Estimated by a model fitted to DFT

Formula, Symmetry, System, Theory, Result
α-quartz SiO2, -, F interstitial paired with interstitial Li, surrogate HSE06, "complex binding energy, F_i(-1) + Li_i(-1) → F_i–Li_i(-2) -0.19 eV"
bulk 2H-WS2, -, Ti_W-Cr_i pair, ML-predicted HSE06, energy gain upon Ti_W(-2) + Cr_i(+2) → Ti_W–Cr_i(0) 2.26 eV
diamond, -, "complex of an extra, interstitial Co atom and a Mn interstitial", estimated HSE06, "energy lowering upon pairing, Co_i(+1) + Mn_i(+2) → Co_i–Mn_i(+3) -1.32 eV"
hexagonal GaN, -, first-neighbour pair formed by Mn on the Ga sublattice and substitutional Re on the Ga site, ML-estimated HSE06, binding energy when E_F lies at mid-gap 1.22 eV
polar orthorhombic HfO2, Pca21, carbon replacing a hafnium atom next to fluorine substituting for oxygen, ML-HSE06, binding energy for all-neutral constituents 2.2 eV
4H-SiC, P63mc, one N atom in an interstitial position in the first coordination shell of one Mg atom in place of a host C atom, ML-HSE06, binding energy for E_F pinned at the valence band's top 1.42 eV
HfZrO4, Pc, "Si_Zr substitutional defect in the first coordination shell of Cd at a site normally held by Hf, an ordered alloy", estimated HSE06, binding energy (positive if they attract) (Fermi level at the host's own trapped hole's level) 0.65 eV
monoclinic ZrO2, -, potassium interstitial beside nitrogen in place of one oxygen atom, ML-predicted HSE06, binding energy (Fermi level at the conduction band's bottom) 0.19 eV
c-In2O3, -, Sr replacing an In atom beside La in place of one In atom, ML-HSE06, stabilization energy of the pair in La_In(0) + Sr_In(+1) → La_In–Sr_In(+1) 0.37 eV
hafnon (HfSiO4), -, Zr_Hf substitutional defect and the Re_Hf substitutional defect on neighbouring sites, ML-HSE06, binding energy of the complex formed via Re_Hf(-1) + Zr_Hf(0) → Re_Hf–Zr_Hf(-1) 0.14 eV
2H-WSe2, P63/mmc, 1NN complex of the H_i defect with the F-on-Se substitution, surrogate HSE06, complex binding energy with E_F at the valence band's top -0.03 eV
α-Al2O3, -, Mg at a site normally held by Al next to a single B atom replacing Al, ML-predicted HSE06, energy gain upon B_Al(+1) + Mg_Al(0) → B_Al–Mg_Al(+1) 0.82 eV